Estimated by a model fitted to DFT

Within ML-estimated r2SCAN+rVV10, P42/mnm Bi2MgO6(100) on P42/ncm AuI(001) is found to have an ideal work of separation of 0.3 J/m^2.
cubic iron(100) deposited on orthorhombic antimony selenide (100) was studied in ML-estimated r2SCAN+rVV10 (remark: this method failed a lab check: work of separation), where its ideal work of separation equals 2 J/m^2.
P-3m1 CaCd2P2(0001) on P63/m Si3N4(10-10) was studied in ML-estimated r2SCAN+rVV10, where its ideal work of separation equals 1.7 J/m^2.
Within ML-estimated r2SCAN+rVV10, orthorhombic InGaN2(110) [wurtzite (10-10)] deposited on monoclinic PbTi3O7(001) is found to have an ideal work of separation of 1.2 J/m^2.
I41/amd Sn(100) on C2/m Ni3Sn4(100) was studied in ML-estimated r2SCAN+rVV10, where its ideal work of separation equals 2.2 J/m^2.
Fm-3m YSe(100) on P63mc CuI(10-10) was studied in ML-estimated r2SCAN+rVV10 (remark: this method failed a lab check: work of separation), where its ideal work of separation equals 0.5 J/m^2.
Cmcm NbB(001) on P63/mmc V2AlC(0001) was studied in ML-estimated r2SCAN+rVV10, where its ideal work of separation equals 4.7 J/m^2.
Within ML-estimated r2SCAN+rVV10, fcc copper(111) deposited on half-Heusler ZrCoBi(110) (remark: this method failed a lab check: work of separation) is found to have an ideal work of separation of 2.5 J/m^2.
tetragonal CZTSe(100) deposited on cubic lead sulfide (100) was studied in ML-estimated r2SCAN+rVV10, where its ideal work of separation equals 0.4 J/m^2.
R-3m Sb(0001) on I-42d CuGaS2(110) was studied in ML-estimated r2SCAN+rVV10 (remark: this method failed a lab check: work of separation), where its ideal work of separation equals 0.4 J/m^2.
Within ML-estimated r2SCAN+rVV10, ZrSi2-type hafnium digermanide (010) deposited on cubic niobium monoxide (100) is found to have an ideal work of separation of 3.5 J/m^2.
Within ML-estimated r2SCAN+rVV10, AlB2-type yttrium disilicide (10-11) deposited on orthorhombic bismuth metasilicate (110) (remark: this method failed a lab check: work of separation) is found to have an ideal work of separation of 1.3 J/m^2.